Surrogate-model predictions

wurtzite ZnO [P63mc], complex of an extra Cr atom between lattice sites and the H_i defect at nearest-neighbour separation / ML-estimated HSE06 / neutral-state association energy 0.46 eV
CaF2 [Fm-3m], one Cl atom in place of a host F atom with K at an interstitial site as its nearest neighbour / estimated HSE06 (remark: shallow levels aren't counted) / E(+3/+2) − E_VBM 0.68 eV
InGaZnO4 [P2/m], complex of a germanium atom occupying an indium site and substitutional yttrium on the gallium sublattice, an ordered alloy / ML-HSE06 / binding energy (positive if they attract) (Ge_In(+1) + Y_Ga(0) → Ge_In–Y_Ga(+1)) 0.18 eV
4H-SiC, Ga_Si substitutional defect as a nearest neighbour of the Cl interstitial / surrogate HSE06 / binding energy (positive if they attract) (Fermi level at the conduction band's bottom) -0.14 eV
cubic Sc2O3 [Ia-3], Zn on Sc's site next to Zr on Sc's site / ML-estimated HSE06 / binding energy (positive if they attract) (Zn_Sc(-1) + Zr_Sc(-1) → Zn_Sc–Zr_Sc(-2)) 0.33 eV
α-Al2O3, Be_Al substitution beside beryllium substituting for aluminum / surrogate HSE06 / binding energy (positive if they attract) (Be_Al(0) + Be_Al(+1) → Be_Al–Be_Al(+1)) 1.01 eV
hexagonal La2O3 [P-3m1], nearest-neighbor pair of a Ti atom occupying a La site and substitutional C on the O sublattice / surrogate HSE06 / binding energy associated with C_O(-2) + Ti_La(-1) → C_O–Ti_La(-3) 0.28 eV
bulk 2H-MoS2, Lu_Mo substitution next to substitutional N on the S sublattice / surrogate HSE06 / binding energy of the -1 complex 0.4 eV